Task: estimate the ML-HSE06 result for disodium peroxide (Na2O2) in #189.
Answer: electronic dielectric constant 2.31